compound, space group, functional, remark, result
"melt-quenched amorphous BaSiBON (17.3 at.% Ba, 13.8 at.% Si, 13.3 at.% B, 36.6 at.% O and 18.9 at.% N)", -, ML-r²SCAN with HSE06's shift, a learned potential made the glass; this method failed a lab check, predicted Tauc gap 4.42 eV
HfNi2Ga on AlGaN2 (0001), -, ML-r²SCAN with HSE06 band edges, this method failed a lab check, φ_Bn 1.20 eV
"BaMg2Bi2 (0001)/germanium (110), coincidence cell 3", -, ML-r²SCAN+rVV10 with HSE06 band edges, -, valence band offset (BaMg2Bi2 relative to Ge) -0.04 eV
"melt-quenched amorphous zirconium tantalum silicon oxide (Ta/(Zr+Ta+Si) = 0.41, Si/(Zr+Ta+Si) = 0.11)", -, ML-r²SCAN with HSE06's shift, a learned potential made the glass; this method failed a lab check, predicted Tauc gap 4.89 eV
tungsten (110)/Sr-terminated strontium hafnate (010) interface, -, ML-r²SCAN+rVV10 with HSE06 band edges, -, φ_Bn 1.61 eV
LiK3Pa2Te6, C2/m, ML-r²SCAN+rVV10, -, electron effective mass m* 18.3 m_0
amorphous Ga63Ta37 oxynitride with 14% N, -, ML-r2SCAN, a learned potential made the glass, per-atom formation energy -2.31 eV/atom
CoBi2O6, P42/mnm, ML-r2SCAN, -, predicted band gap E_g 0.00 eV